{"formula": "AgRhS2", "sg": "P21/m", "xc": "ML-r²SCAN", "electron density-of-states effective mass [m₀]": 0.94}
{"formula": "CsPuV2InCl12", "sg": "P-42m", "xc": "ML-r2SCAN+U+rVV10", "E(VB) − E(VB−1) in the spin channel of the valence-band maximum [eV]": 0.008}
{"formula": "Ba3AgSb11Rh9", "sg": "P63/mmc", "xc": "ML-r²SCAN", "theoretical density [g cm⁻³]": 8.46}
{"formula": "Sr2TeCl2", "sg": "P-3m1", "xc": "ML-r²SCAN", "valence-band density-of-states effective mass [m₀]": 2.96}
{"formula": "HfBi2Te4As2O16", "sg": "C2", "case": "Bi vacancy, in the growth that favours it most", "xc": "ML-r2SCAN with HSE06 band edges", "remark": "further charges may be stable", "defect formation energy at the valence band maximum (q = +2) [eV]": 2.41}
{"formula": "Ag3NbO4", "sg": "I422", "xc": "ML-r²SCAN", "crystal binding energy relative to isolated atoms [eV/atom]": 4.62}
{"formula": "NaVO3", "sg": "C2/c", "xc": "ML-r2SCAN+rVV10", "crystal binding energy relative to isolated atoms [eV/atom]": 5.42}
{"formula": "LaTi2Pt2", "sg": "I4/mmm", "xc": "ML-r²SCAN", "real part of the dielectric constant at a wavelength of 633 nm": -2.0}